However they are worded, all statements below give machine-learned estimates of the named method's results, not calculations or measurements. Some random noise has been added.

The value we adopt for the estimated HSE06 pair binding strength (energy by which the neutral pair lies below its separate neutral constituents) of one Cr atom adsorbed on the sheet as a nearest neighbour of a single O adatom in monolayer MoSe2 is 3.1 eV.
For the pair stabilization energy (energy saved by combining two neutral defects into a neutral complex) for a complex of As substituting for In and an interstitial Al atom at nearest-neighbour separation in crystalline InGaZnO4, with Ga and Zn ordered in rows, the estimated HSE06 value is about 2.0 eV.
With the estimated HSE06 functional, the pairwise binding energy for Hf0.5Zr0.5O2 in hafnia's polar orthorhombic form, with Hf and Zr in alternate (001) planes with Zr at an interstitial site sitting right next to the La-on-Hf substitution (remark: all defects neutral) works out to 4.94 eV.
Result for one Na atom in an interstitial position and Al at an interstitial site on neighbouring sites in In0.5Ga0.5As, with In and Ga in alternate (001) planes (the real alloy is mostly random), estimated HSE06 level, binding energy (drop in energy from two distant neutral defects to one neutral pair): about 1.3 eV.
For diamond with Au occupying one C site sitting right next to a single Li interstitial, we find the estimated HSE06 pair binding strength (energy by which the neutral pair lies below its separate neutral constituents) to be about 2.87 eV.
Within estimated HSE06, the pair dissociation energy (energy needed to split the neutral pair into isolated neutral defects) for the N-on-Se substitution and Sc on the Zn sublattice on neighbouring sites in zinc-blende ZnSe comes to 3.3 eV.
If you need the pairwise binding energy for the Cl_i defect immediately neighbouring the Nb interstitial in SnO2 (P42/mnm) (remark: all defects neutral), estimated HSE06 gives 3.8 eV.
Turning to substitutional Cl on the O site and an extra H atom between lattice sites on neighbouring sites in α-Al2O3, the estimated HSE06 binding energy (neutral pair relative to its separate neutral parts, positive if bound) amounts to about -0.3 eV.
The predicted defect binding energy (pair and separate parts all uncharged, positive means bound) for substitutional Ge on the Sn site and an extra S atom between lattice sites on neighbouring sites in SnO (P4/nmm), using estimated HSE06, is 0.9 eV.
The estimated HSE06 number for the pairwise binding energy of a complex of interstitial Co and one vanadium atom in place of a host Si atom at nearest-neighbour separation in Si2N2O (Cmc21) (remark: all defects neutral) is 2.3 eV.
